At the ML-r2SCAN level, BaLa2WO7 in C2 shows an average lattice thermal conductivity κ_L at 300 K without isotope scattering (Boltzmann transport equation, r2SCAN) of 2.4 W/(m·K).

According to ML-r²SCAN+rVV10, amorphous As51Ga35Hf14 oxide (remark: a learned potential made the glass) has a formation energy per atom (E_form) of -2.0 eV atom⁻¹.

According to ML-r²SCAN+rVV10, orthorhombic yttrium sulfide in Fddd, no. 70 (at a temperature of 300 K) has a lattice thermal conductivity κ_l in the absence of isotopic disorder of 5 W/(m·K).

At the ML-r²SCAN+rVV10 with HSE06 band edges level, monolayer SnO on Pd(100) (remark: this method failed a lab check) shows a Schottky barrier to the conduction band of 2.1 eV.